Pd4Sn8Zr (Pmm2) was studied in ML-r2SCAN, where its resistivity times mean free path equals 21.7 ×10⁻¹⁶ Ω m². GdZn2 (Imma) was studied in ML-r2SCAN, where its resistivity times mean free path equals 16.7 ×10⁻¹⁶ Ω m². Y2B4C (R3) was studied in ML-r2SCAN, where its resistivity times mean free path equals 30.1 ×10⁻¹⁶ Ω m². Within ML-r2SCAN, Sr2Pd5Ge4 (Fmmm) is found to have a resistivity times mean free path of 17.5 ×10⁻¹⁶ Ω m². CaMnAl3 (Pm-3m) was studied in ML-r2SCAN, where its resistivity times mean free path equals 71 ×10⁻¹⁶ Ω m². Within ML-r2SCAN, Cu3Ni6SnPt6 (I4mm) is found to have a resistivity times mean free path of 12.3 ×10⁻¹⁶ Ω m². Within ML-r²SCAN+rVV10, Sc6SnAs4 (Cmcm) is found to have a resistivity times mean free path of 37.4 ×10⁻¹⁶ Ω m². Y2MnIr3 (P6_3/mmc) was studied in ML-r2SCAN, where its resistivity times mean free path equals 20.4 ×10⁻¹⁶ Ω m². La10Pb3Sb3 (P-62m) was studied in ML-r2SCAN, where its resistivity times mean free path equals 48.5 ×10⁻¹⁶ Ω m². Mo3Ta2Co2 (C2/m) was studied in ML-r2SCAN, where its resistivity times mean free path equals 15.5 ×10⁻¹⁶ Ω m². Within ML-r2SCAN, Y8Pd2WS5N2 (Pm) is found to have a resistivity times mean free path of 43.0 ×10⁻¹⁶ Ω m². Within ML-r2SCAN, Nb12V3Ge (Pmmm) is found to have a resistivity times mean free path of 17.4 ×10⁻¹⁶ Ω m². PtCu2Zn (Pmmn) was studied in ML-r2SCAN, where its resistivity times mean free path equals 10.6 ×10⁻¹⁶ Ω m². Ag6RuPt (Amm2) was studied in ML-r2SCAN, where its resistivity times mean free path equals 17.9 ×10⁻¹⁶ Ω m². dicobalt germanide (Co2Ge) (P-62m) was studied in ML-r2SCAN, where its resistivity times mean free path equals 23.6 ×10⁻¹⁶ Ω m². Within ML-r2SCAN, Ba8InPdPtAu (P2/m) is found to have a resistivity times mean free path of 50.7 ×10⁻¹⁶ Ω m². Within ML-r2SCAN, La5Co5Pt2Rh3 (P422) is found to have a resistivity times mean free path of 35.8 ×10⁻¹⁶ Ω m². YPd2B (Cmcm) was studied in ML-r2SCAN, where its resistivity times mean free path equals 18.2 ×10⁻¹⁶ Ω m². Within ML-r2SCAN, Mg4Ru2AsSi (P-6m2) is found to have a resistivity times mean free path of 13.5 ×10⁻¹⁶ Ω m². TiNiYGe (F-43m) was studied in ML-r2SCAN, where its resistivity times mean free path equals 17.9 ×10⁻¹⁶ Ω m². Within ML-r2SCAN, RhPd5Al6 (Cmmm) is found to have a resistivity times mean free path of 9.5 ×10⁻¹⁶ Ω m². Hf2RhCoGe2 (Pmc21) was studied in ML-r2SCAN, where its resistivity times mean free path equals 30.4 ×10⁻¹⁶ Ω m². Within ML-r2SCAN, In6RuSi2 (P-62m) is found to have a resistivity times mean free path of 16.4 ×10⁻¹⁶ Ω m². Within ML-r²SCAN+rVV10, ZrAs3Se8 (R-3m) is found to have a resistivity times mean free path of 30.6 ×10⁻¹⁶ Ω m². Within ML-r2SCAN, Ca3La2Mn4O5 (R-3) is found to have a resistivity times mean free path of 87 ×10⁻¹⁶ Ω m². Within ML-r2SCAN, Sc4MgRu2Ag (R-3m) is found to have a resistivity times mean free path of 14.8 ×10⁻¹⁶ Ω m². NaMn2 (Fd-3m) was studied in ML-r2SCAN, where its resistivity times mean free path equals 42.7 ×10⁻¹⁶ Ω m². ZnCoRuRhN (R3m) was studied in ML-r2SCAN, where its resistivity times mean free path equals 14.1 ×10⁻¹⁶ Ω m². Sn5Ga2 (C2/c) was studied in ML-r2SCAN, where its resistivity times mean free path equals 23.3 ×10⁻¹⁶ Ω m². ScAu6Mg2 (P4/mmm) was studied in ML-r2SCAN, where its resistivity times mean free path equals 13.3 ×10⁻¹⁶ Ω m². La2Rh3PdGa4 (P-4m2) was studied in ML-r2SCAN, where its resistivity times mean free path equals 15.1 ×10⁻¹⁶ Ω m². Within ML-r2SCAN, YCu4Al8 (I4/mmm) is found to have a resistivity times mean free path of 17.8 ×10⁻¹⁶ Ω m².